ML estimates for materials that may not exist

Ag-Ga-Ge glass (28 at.% Ga and 25 at.% Ge, balance Ag) was studied in ML-r2SCAN (remark: a learned potential made the glass), where its static dielectric constant ε$_{0}$ equals 21.4.
The (11$\bar{2}$0) face of La$_{4}$Cu$_{4}$TeSeO$_{12}$ [#143] (from the bulk band edges) was studied in ML-HSE06, where its ionization potential equals 5.69 eV.
amorphous Fe39W30Si24C7 was studied in ML-r2SCAN (remark: a learned potential made the glass), where its material density equals 11.00 g/cm3.
Within ML-r2SCAN with hybrid band edges, a film of amorphous Ga$_{0.8}$Si$_{0.2}$O$_{1.16}$N$_{0.29}$ on SiGe$_{3}$ (remark: a learned potential made the glass; this method failed a lab check) is found to have an electron injection barrier of 0.47 eV.
Within ML-r2SCAN, a neutral cadmium vacancy in Pt$_{5}$Cd$_{2}$NGe$_{7}$ [#160] (Cd-rich growth conditions) is found to have an energy of formation of 1.01 eV.
Within ML-r2SCAN, amorphous SiO2/HfO2 with an oxide layer of 50% Ba and 50% Th (remark: a learned potential made the glass; this method failed a lab check; the HfO2 is largely crystalline) is found to have a change in threshold voltage of -0.938 V.
Mn$_{2}$ZnCoP$_{2}$F$_{2}$ [#107] was studied in ML-r2SCAN+rVV10, where its enthalpy of formation equals -1.23 eV atom⁻¹.
Sb$_{3}$As$_{3}$P$_{3}$IrO$_{24}$ [#2] was studied in ML-r2SCAN, where its electron effective mass equals 2.51 m_e.